Values estimated by a neural network for materials that may not exist.

formula  space group  system  functional  RPBE adsorption energy of CO [eV]
IrRhW2  Pmmm  (001) slab  ML-RPBE  -1.7